crystal; method; remark; static dielectric constant
Ge–Se–S glass (33 at.% Ge, 47 at.% Se and 20 at.% S); ML-r2SCAN; a learned potential made the glass; 7.6
Si-B-O-N glass (cation ratio Si:B = 78:22, N/(N+O) = 0.29); ML-r2SCAN; a learned potential made the glass; 4.68
TiAlSiOx glass (Ti:Al:Si = 42:42:16); ML-r2SCAN; a learned potential made the glass; 13.0
BaZrOx glass (Ba:Zr = 54:46); ML-r2SCAN; a learned potential made the glass; 17.2
SiAlHfOx glass (Si:Al:Hf = 35:34:31); ML-r2SCAN; a learned potential made the glass; 8.9
amorphous Zr60Mo31Ba9 oxide; ML-r2SCAN; a learned potential made the glass; 18.5
amorphous W73Zn27 oxynitride with 24% N; ML-r2SCAN; a learned potential made the glass; 13.6
Si-Al-Y-O-N glass (cation ratio Si:Al:Y = 49:28:23, N/(N+O) = 0.4); ML-r2SCAN; a learned potential made the glass; 10.5
ZnZrOx glass (Zn:Zr = 67:33); ML-r2SCAN; a learned potential made the glass; 17.5
HfTiBaOx glass (Hf:Ti:Ba = 67:19:14); ML-r2SCAN; a learned potential made the glass; 18.6
amorphous Sb47Ge39Si14 oxide; ML-r2SCAN; a learned potential made the glass; 9.7
ZnHfWOx glass (Zn:Hf:W = 58:29:13); ML-r2SCAN; a learned potential made the glass; 16.0